Approximate values from a learned model for known or invented materials (not first-principles results):

compound	symmetry	method	result
monoclinic Ni₂O₅Sc₂	Pm, monoclinic	ML-HSE	R (below Eg) 0.13
InAs0.25P0.75/MgS on InP(001)	-	ML-HSE06+SOC	predicted Eg(InAs₀.₂₅P₀.₇₅) 1.1 eV